| Formula | Space group | System | Method | Electron affinity χ [eV] |
|---|---|---|---|---|
| Y<sub>2</sub>OSe<sub>2</sub> | P3 | (11-22) facet, from the bulk band edges | ML-DFT-r2SCAN | 3.1 |